BaZnF4 (#14) by ML-r2SCAN shifted to the HSE06 gap => ideal solar cell efficiency for a 0.5 μm thick absorber with direct absorption only 0.1 %
MgScNb2N5 (#36) by ML-r2SCAN shifted to the HSE06 gap => ideal solar cell efficiency for a 0.5 μm thick absorber with direct absorption only 16.2 %
Cs3(B12H12)I (#166) by ML-r2SCAN shifted to the HSE06 gap => ideal solar cell efficiency for a 0.5 μm thick absorber with direct absorption only 0.0 %
NaAu(SO4)2 (#14) by ML-r2SCAN shifted to the HSE06 gap => ideal solar cell efficiency for a 0.5 μm thick absorber with direct absorption only 0.9 %
Ca14ZrFePt7O7F49 (C2/c) by ML-r2SCAN shifted to the HSE06 gap => ideal solar cell efficiency for a 0.5 μm thick absorber with direct absorption only 0.0 %
LaPuO5 (C2/c) by ML-r2SCAN shifted to the HSE06 gap => ideal solar cell efficiency for a 0.5 μm thick absorber with direct absorption only 3.4 %
Cs2Pt(CO3)2 (#12) by ML-r2SCAN shifted to the HSE06 gap => ideal solar cell efficiency for a 0.5 μm thick absorber with direct absorption only 0.0 %
Fr2FeF5 (#139) by ML-r2SCAN+U shifted to the HSE06 gap => ideal solar cell efficiency for a 0.5 μm thick absorber with direct absorption only 0.0 %
ScAg3Te3 (R-3) by ML-r2SCAN+rVV10 shifted to the HSE06 gap => ideal solar cell efficiency for a 0.5 μm thick absorber with direct absorption only 27.3 %
KBa2Sn2F11 (#12) by ML-r2SCAN+U shifted to the HSE06 gap => ideal solar cell efficiency for a 0.5 μm thick absorber with direct absorption only 0.0 %
Na2Rb3TlBr6 (C2/m) by ML-r2SCAN+rVV10 shifted to the HSE06 gap => ideal solar cell efficiency for a 0.5 μm thick absorber with direct absorption only 0.0 %
CsPtI (#63) by ML-r2SCAN+rVV10 shifted to the HSE06 gap => ideal solar cell efficiency for a 0.5 μm thick absorber with direct absorption only 20.2 %
CoGe2F6 (#15) by ML-r2SCAN+U shifted to the HSE06 gap => ideal solar cell efficiency for a 0.5 μm thick absorber with direct absorption only 0.0 %
C6H7ClCoN2O3 (#14) by ML-r2SCAN+rVV10 shifted to the HSE06 gap => ideal solar cell efficiency for a 0.5 μm thick absorber with direct absorption only 0.7 %
Cs2WI6 (Fm-3m) by ML-r2SCAN+U+rVV10 shifted to the HSE06 gap => ideal solar cell efficiency for a 0.5 μm thick absorber with direct absorption only 23.6 %
Li3TaTeSe2S (#8) by ML-r2SCAN shifted to the HSE06 gap => ideal solar cell efficiency for a 0.5 μm thick absorber with direct absorption only 4.0 %
CaMgCoF6 (#163) by ML-r2SCAN+U shifted to the HSE06 gap => ideal solar cell efficiency for a 0.5 μm thick absorber with direct absorption only 0.0 %
Ni(NO3)2 (#31) by ML-r2SCAN shifted to the HSE06 gap => ideal solar cell efficiency for a 0.5 μm thick absorber with direct absorption only 0.0 %
Sc3Ge2SbTe8 (#8) by ML-r2SCAN+rVV10 shifted to the HSE06 gap => ideal solar cell efficiency for a 0.5 μm thick absorber with direct absorption only 24.2 %
Bi6PdV2O16 (#5) by ML-r2SCAN shifted to the HSE06 gap => ideal solar cell efficiency for a 0.5 μm thick absorber with direct absorption only 6.6 %
CuFeCr4Se4Te4 (F-43m) by ML-r2SCAN shifted to the HSE06 gap => ideal solar cell efficiency for a 0.5 μm thick absorber with direct absorption only 13.8 %
ZnCd2Se3 (Imm2) by ML-r2SCAN+rVV10 shifted to the HSE06 gap => ideal solar cell efficiency for a 0.5 μm thick absorber with direct absorption only 25.3 %
Ca2TeSe (#166) by ML-r2SCAN+rVV10 shifted to the HSE06 gap => ideal solar cell efficiency for a 0.5 μm thick absorber with direct absorption only 1.3 %
LiMn3CrO8 (#160) by ML-r2SCAN+U shifted to the HSE06 gap => ideal solar cell efficiency for a 0.5 μm thick absorber with direct absorption only 7.4 %